the 1L WSe2/RuO2(110) interface was studied in ML-r2SCAN+rVV10 with HSE06 band edges (remark: this method failed a lab check), where its Schottky barrier height for electrons equals 1.6 eV.

monolayer ZrS2 on Pd(111) was studied in ML-r2SCAN+rVV10 with HSE06 band edges (remark: this method failed a lab check), where its Schottky barrier height for electrons equals 0.6 eV.

Within ML-r2SCAN+rVV10 with HSE06 band edges, monolayer SnSe on IrO2(110) (remark: this method failed a lab check) is found to have a Schottky barrier height for electrons of 0.9 eV.

Within ML-r2SCAN+rVV10 with HSE06 band edges, the 1L WSi2N4/Sb(0001) interface (remark: this method failed a lab check) is found to have a Schottky barrier height for electrons of 1.2 eV.

Within ML-r2SCAN+rVV10 with HSE06 band edges, the 1L WSe2/Fe(100) interface (remark: this method failed a lab check) is found to have a Schottky barrier height for electrons of 0.5 eV.

Within ML-r2SCAN+rVV10 with HSE06 band edges, monolayer MoSe2 on Pd(100) (remark: this method failed a lab check) is found to have a Schottky barrier height for electrons of 1.0 eV.

Within ML-r2SCAN+rVV10 with HSE06 band edges, monolayer WSe2 on PtTe (remark: this method failed a lab check) is found to have a Schottky barrier height for electrons of 1.3 eV.

Within ML-r2SCAN+rVV10 with HSE06 band edges, the 1L PtSe2/Pd(111) interface (remark: this method failed a lab check) is found to have a Schottky barrier height for electrons of 1.2 eV.

Within ML-r2SCAN+rVV10 with HSE06 band edges, the 1L SnS2/Al(111) interface (remark: this method failed a lab check) is found to have a Schottky barrier height for electrons of 0.9 eV.

the 1L PtSe2/1T-TaSe2 interface was studied in ML-r2SCAN+rVV10 with HSE06 band edges (remark: this method failed a lab check), where its Schottky barrier height for electrons equals 0.9 eV.

Within ML-r2SCAN+rVV10 with HSE06 band edges, the 1L GaSe/TiC(100) interface (remark: this method failed a lab check) is found to have a Schottky barrier height for electrons of 1.0 eV.

Within ML-r2SCAN+rVV10 with HSE06 band edges, monolayer ZrS2 on Ni(111) (remark: this method failed a lab check) is found to have a Schottky barrier height for electrons of 0.5 eV.

the 1L WS2/Fe(110) interface was studied in ML-r2SCAN+rVV10 with HSE06 band edges (remark: this method failed a lab check), where its Schottky barrier height for electrons equals 0.8 eV.

Within ML-r2SCAN+rVV10 with HSE06 band edges, the 1L α-In2Se3 (octahedral In down)/NbC(100) interface (remark: this method failed a lab check) is found to have a Schottky barrier height for electrons of -0.5 eV.

the 1L MoSSe (S side down)/TiSe2 interface was studied in ML-r2SCAN+rVV10 with HSE06 band edges (remark: this method failed a lab check), where its Schottky barrier height for electrons equals 1.0 eV.

Within ML-r2SCAN+rVV10 with HSE06 band edges, the 1L ZrS3/Zn(0001) interface (remark: this method failed a lab check) is found to have a Schottky barrier height for electrons of 0.1 eV.

Within ML-r2SCAN+rVV10 with HSE06 band edges, the 1L BiOI/CoSi2(110) interface (remark: this method failed a lab check) is found to have a Schottky barrier height for electrons of -0.3 eV.

the 1L InSe/Mo(110) interface was studied in ML-r2SCAN+rVV10 with HSE06 band edges (remark: this method failed a lab check), where its Schottky barrier height for electrons equals 1.0 eV.

Within ML-r2SCAN+rVV10 with HSE06 band edges, the 1L MoTe2/PtTe interface (remark: this method failed a lab check) is found to have a Schottky barrier height for electrons of 1.0 eV.

the 1L HfSe2/Ta(100) interface was studied in ML-r2SCAN+rVV10 with HSE06 band edges (remark: this method failed a lab check), where its Schottky barrier height for electrons equals 0.4 eV.

Within ML-r2SCAN+rVV10 with HSE06 band edges, monolayer α-In2Se3 (tetrahedral In down) on PdBi2 (remark: this method failed a lab check) is found to have a Schottky barrier height for electrons of 0.1 eV.

Within ML-r2SCAN+rVV10 with HSE06 band edges, monolayer phosphorene on CoSi2(111) (remark: this method failed a lab check) is found to have a Schottky barrier height for electrons of 0.6 eV.

the 1L h-BN/As(0001) interface was studied in ML-r2SCAN+rVV10 with HSE06 band edges (remark: this method failed a lab check), where its Schottky barrier height for electrons equals 3.3 eV.

Within ML-r2SCAN+rVV10 with HSE06 band edges, the 1L HfS2/TiSe2 interface (remark: this method failed a lab check) is found to have a Schottky barrier height for electrons of 0.6 eV.

Within ML-r2SCAN+rVV10 with HSE06 band edges, the 1L GeSe/Au(100) interface (remark: this method failed a lab check) is found to have a Schottky barrier height for electrons of 1.0 eV.

the 1L GaTe/Mg(10-10) interface was studied in ML-r2SCAN+rVV10 with HSE06 band edges (remark: this method failed a lab check), where its Schottky barrier height for electrons equals 0.4 eV.

the 1L InSe/Rh(100) interface was studied in ML-r2SCAN+rVV10 with HSE06 band edges (remark: this method failed a lab check), where its Schottky barrier height for electrons equals 0.7 eV.

the 1L BiOI/Ga(010) interface was studied in ML-r2SCAN+rVV10 with HSE06 band edges (remark: this method failed a lab check), where its Schottky barrier height for electrons equals -0.4 eV.

the 1L ZrS3/ZrSiSe interface was studied in ML-r2SCAN+rVV10 with HSE06 band edges (remark: this method failed a lab check), where its Schottky barrier height for electrons equals 0.3 eV.

Within ML-r2SCAN+rVV10 with HSE06 band edges, the 1L SnS2/TaSe2 interface (remark: this method failed a lab check) is found to have a Schottky barrier height for electrons of 0.7 eV.

Within ML-r2SCAN+rVV10 with HSE06 band edges, monolayer MoSi2N4 on Bi(01-12) (remark: this method failed a lab check) is found to have a Schottky barrier height for electrons of 0.4 eV.

the 1L MoSSe (S side down)/NbN(100) interface was studied in ML-r2SCAN+rVV10 with HSE06 band edges (remark: this method failed a lab check), where its Schottky barrier height for electrons equals 0.3 eV.